{"compound": "In38VN39", "space_group": "P31m", "method": "ML-r²SCAN", "compression modulus [GPa]": 138}
{"compound": "TiPb₂Si₂O₈", "space_group": "No. 53", "method": "ML-r²SCAN", "compression modulus [GPa]": 66}
{"compound": "In₂Mg₂Te₅", "space_group": "No. 164", "method": "ML-r2SCAN+rVV10", "compression modulus [GPa]": 29.7}
{"compound": "Ni₄IrRh₃Sc₂", "space_group": "No. 115", "method": "ML-r²SCAN", "compression modulus [GPa]": 196}
{"compound": "MnBeF4", "space_group": "P-1", "method": "ML-r2SCAN+rVV10", "compression modulus [GPa]": 63}
{"compound": "TiHfNSb", "space_group": "No. 186", "method": "ML-r²SCAN", "compression modulus [GPa]": 155}
{"compound": "RuVCa₂O₆", "space_group": "No. 225", "method": "ML-r²SCAN", "compression modulus [GPa]": 206}
{"compound": "CaAg2Au", "space_group": "P21/c", "method": "ML-r²SCAN", "compression modulus [GPa]": 70}